* crystalline HfTiC₂ gate electrode on amorphous Al₂O₃, with 7 O/nm² at the interface: ML-r²SCAN (remark: a learned potential made the glass) unrelaxed interfacial separation energy per unit area 1.9 J/m2
* monoclinic Y₂ZnTiO₆ (010) surface (space group P2₁/c, monoclinic), from the bulk band edges: ML-HSE06 E_vac − E_VBM 7.4 eV
* Pu3AmH4F4 (space group I4cm): ML-r²SCAN E_f -2.2 eV atom⁻¹
* monoclinic NaLa₃In₃SbSe₁₁ (space group C2/m, monoclinic): ML-r²SCAN estimated band gap 1.2 eV
* Fm-3m ScSb(100) on P4/mbm Mo3B2(100): ML-r²SCAN+rVV10 (remark: this method failed a lab check) interfacial work of separation 2.7 J/m2
* Sr2SnGa2 (space group P4/mbm): ML-r²SCAN estimated band gap 0.0 eV
* lanthanum silicon oxide glass (Si/(La+Si) = 0.26): ML-r²SCAN (remark: a learned potential made the glass) estimated band gap Eg including band-tail states 4.2 eV
* PrAu2Si2 (space group I4/mmm), (102) surface: ML-r²SCAN surface energy per unit area 1.1 J/m2
* YPt₃(100) on top of FeP₂(010): ML-r²SCAN+rVV10 with HSE06 band edges (remark: this method failed a lab check) n-type Schottky barrier height 0.4 eV
* O-H glass (24 at.% H, balance O, mass density 1.646 g cm⁻³): ML-r²SCAN+rVV10 (remark: a learned potential made the glass) per-atom formation energy -0.9 eV atom⁻¹
* rhombohedral Pu₂AgAuO₁₀ (011̄2) surface (space group R3c, rhombohedral), from the bulk band edges: ML-r²SCAN E_vac − E_VBM 7.1 eV
* orthorhombic Sr₃Ca₉Sc₄N₁₂ (100) surface (space group Pnma, orthorhombic): ML-RPBE RPBE-calculated hydrogen adsorption energy ΔE_H* -0.9 eV
* SiBaON glass (31.6 at.% Si, 7.4 at.% Ba, 42.1 at.% O and 18.9 at.% N): ML-r²SCAN+rVV10 (remark: a learned potential made the glass) density ρ 3.3 g/cm³
* KAg3GeO3F3 (space group P21/m): ML-HSE06 estimated band gap 0.1 eV
* MgGeTe2 (space group R-3m), Pb on Te's site: ML-HSE06 (remark: further charges may be stable) (0/-) defect level above the top of the valence band 0.2 eV
* orthorhombic KLuSiO₄ (011) surface (space group Pnma, orthorhombic): ML-r²SCAN surface energy per unit area 1.0 J/m2